Task: estimate the ML model of a learned potential result for amorphous La0.63Si0.37O1.538N0.098.
Answer: density 5.16 g/cm3

Q: What does an ML model of a learned potential give for amorphous Si50Sb25S25?
A: The density is 3.66 g/cm3.

Task: estimate the ML model of a learned potential result for amorphous (Al2O3)0.316(SiO2)0.566(TiO2)0.118.
Answer: density 2.55 g/cm3

Task: estimate the ML model of a learned potential result for amorphous Si0.67Al0.33O1.312N0.349.
Answer: density 2.59 g/cm3

Task: estimate the ML model of a learned potential result for amorphous Ge12Sb24Te64.
Answer: density 5.86 g/cm3

Q: What does an ML model of a learned potential give for amorphous Ge15As32Sb7Se46?
A: The density is 4.45 g/cm3.

Q: What does an ML model of a learned potential give for amorphous (SiO2)0.649(Al2O3)0.311(La2O3)0.041?
A: The density is 2.74 g/cm3.

Q: What does an ML model of a learned potential give for amorphous lanthanum silicon oxide (Si/(La+Si) = 0.46)?
A: The density is 4.74 g/cm3.

Task: estimate the ML model of a learned potential result for amorphous Ge24Si69Te7.
Answer: density 4.11 g/cm3

Q: What does an ML model of a learned potential give for amorphous Al13S45Te42?
A: The density is 4.16 g/cm3.

Q: What does an ML model of a learned potential give for amorphous (SiO2)0.89(SrO)0.11?
A: The density is 2.45 g/cm3.

Q: What does an ML model of a learned potential give for amorphous (TiO2)0.619(SiO2)0.351(Y2O3)0.031?
A: The density is 3.51 g/cm3.

Task: estimate the ML model of a learned potential result for amorphous Y0.74Si0.26O1.353N0.185.
Answer: density 4.60 g/cm3

Q: What does an ML model of a learned potential give for amorphous (SiO2)0.649(Al2O3)0.297(Y2O3)0.054?
A: The density is 2.69 g/cm3.

Q: What does an ML model of a learned potential give for amorphous Ge41Sb9Si10Te40?
A: The density is 5.09 g/cm3.

Q: What does an ML model of a learned potential give for amorphous Si0.73Sc0.27O1.65N0.143?
A: The density is 2.62 g/cm3.